Estimates, from a fitted model

Table. ML-estimated band gap energy [eV].
Cs₂HgSe₈Si₃: 2.4
CeRbSe₃Zn: 2.3
CuIn₀.₇Al₀.₃Se₂: 1.3
BaNa₂Se₄Zr: 2.5
Cr₂NaO₅: 1.1
Cl₆K₂LiY: 7.0
AgAuSe₀.₆S₁.₄: 0.9
Na2NiCl4O8: 3.1
CsNbO₇Te₂: 3.7
CsAu3O2: 2.2
Rb₁.₉₈K₀.₀₂TeCl₆: 2.5
As₂HLiSe₆: 1.8
Mg₃Sb: 0.8
Al₀.₉₉B₀.₀₁N: 6.1
Cu₁.₈Ag₀.₂ZnSnSe₄ (space group #82): 1.0
BrCaNbO₂: 1.5
Sb5Cu6C6NF15: 2.5
Na0.92Rb0.08SrCO3F: 6.4
Na₀.₉₂H₀.₀₈N₂: 4.1
CsIK₄O₆: 3.2
B₅Be₂NdO₁₁: 6.8
Ag₂Bi₂Cl₈In₂Se₃: 2.0
Pt₀.₉₇S₁.₉Se₀.₁: 0.9
NaO₈Rb₃W₂: 5.6